All values below are estimates from a machine-learned model of what the named method would give, not calculations or measurements. Some random noise has been added.

Within the ML-predicted DFT (r2SCAN) approximation, the interfacial work of separation for Ga2O3(0001) (corundum structure) coated with Ni(111), with 12.4 atoms/nm² of O at the boundary (remark: not checked against measurements) takes the value 0.9 J m-2.
Entry for Au(111) on Pt-terminated PtCoO2(0001) (delafossite structure) with a sheet density of 1.3e15 H atoms per cm² where the two meet (remark: this method has passed no lab check, and failed one on pairs that react): ML-predicted r²SCAN+rVV10 work of separation (relaxed, with the impurity staying on whichever surface gives the lower energy) = 0.60 J m-2.
For a system consisting of an overlayer of Ru(0001) on RuO2(101) (rutile structure) with S at a coverage of 0.13 ML at the buried interface (remark: not checked against measurements), the ML-predicted DFT (r2SCAN) relaxed work of adhesion is 1.5 J m-2.
ML-predicted r²SCAN+rVV10 puts the relaxed separation work (lower of the values for leaving the impurity on the film or on the substrate) for Cu(001) deposited over 4.5 atoms of B per square nanometre on ZrO2(-111) (baddeleyite structure) (remark: this method failed a lab check: a work of adhesion's change between two substrates) at about 1.1 J m-2.
Question: For an overlayer of Sn(100) on W-terminated WC(0001) (tungsten carbide structure) with Mg at 11.4 atoms per nm² at the buried interface (remark: not checked against measurements), what is the impurity-modified work of separation in ML-predicted DFT (r2SCAN)? Answer: 1.54 J m-2.
Note that the ML-predicted r²SCAN+rVV10 work of separation after relaxation for Sb(0001)/KCl(001) (rock salt structure) with H impurities at 2.6e14 cm⁻² between film and substrate (remark: this method failed a lab check: a work of adhesion's change between two substrates) is about 0.3 J m-2.
The ML-predicted r²SCAN+rVV10 value of the work of separation (relaxed separated slabs minus the joined interface, per unit area, with the impurity on its preferred side) for the interface between Sn(100) and Ni2Si(210) (Co2Si structure) containing a sheet density of 4.0e14 B atoms per cm² (remark: this method has passed no lab check, and failed one on pairs that react) is about 1.46 J m-2.
For the film-substrate work of separation (including relaxation, with the impurity remaining on the surface where it is more stable) for an interface holding an amount of Cl equivalent to 0.17 ML between TiN(001) and Mo-terminated Mo3Si(110) (A15 structure) (remark: this method has passed no lab check, and failed one on pairs that react), the ML-predicted r²SCAN+rVV10 value is 0.70 J m-2.
The ML-predicted DFT (r2SCAN) result for the relaxed separation work (lower of the values for leaving the impurity on the film or on the substrate) of Ni(111) deposited over 4.0e14 atoms/cm² of Ti on Si3N4(0001) (β-silicon nitride structure) (remark: not checked against measurements) is 3.8 J m-2.
In the case of the Cr(110)/HfO2(111) (baddeleyite structure) junction incorporating 8.2 F atoms per square nanometre (remark: not checked against measurements), the relaxed adhesion energy (work per area to split the interface, minimized over which surface keeps the impurity) from ML-predicted DFT (r2SCAN) is 1.3 J m-2.
